Estimated by a model fitted to DFT

Q: What does surrogate HSE06 hybrid DFT give for a Ta_Hf-Si_O pair in m-HfO2?
A: The E_bind for Si_O^{••} + Ta_Hf^{•} -> (Si_O-Ta_Hf)^{•••} (positive means attraction) is 0.14 eV.

Q: What does estimated HSE06 hybrid DFT give for a Ta_Ca-Be_Ca pair in cubic CaF2 (Fm-3m, #225)?
A: The E_bind for neutral defects (positive means attraction) is 0.81 eV.